These calculated values have been blurred a little, so none is exact

1. monoclinic hafnium oxide (P21/c), vacancy-assisted diffusion of substitutional sulfur on oxygen sites, q = +2: approximate DFT-HSE06 migration barrier in the (1 0 0) plane 2.59 eV